Machine-learning estimates, not calculations

| formula | symmetry | case | functional | result |
|---|---|---|---|---|
| elemental silicon (Si) | - | defect pair of a Cu interstitial and a Cu interstitial | ML-predicted HSE06 | complex binding energy (Fermi energy at mid-gap, positive if bound) -0.19 eV |
| wurtzite AlN | P63mc | Ge on Al's site next to Mn on Al's site | estimated HSE06 | complex binding energy (Fermi energy at the conduction band edge, positive if bound) -0.16 eV |
| zirconium(IV) silicate (ZrSiO4) | I4_1/amd | defect pair of substitutional Mg on the Zr site and a Na interstitial | ML-predicted HSE06 | complex binding energy (Fermi energy at the valence band edge, positive if bound) 0.17 eV |
| HfO2 | Pca21 | Sn on Hf's site next to interstitial Fe | ML-estimated HSE06 | complex binding energy (Sn_Hf^{0} + Fe_i^{2+} ⇌ (Sn_Hf–Fe_i)^{2+}, positive if bound) 0.26 eV |